These calculated values have been blurred a little, so none is exact

## diamond cubic Si, substitutional aluminum atom complexed with a substitutional tin atom (AlSi–SnSi)
approximate DFT-HSE06 results
remark: Al_Si–Sn_Si(0) may not be converged
E(1-/0) - E_VBM: 0.36 eV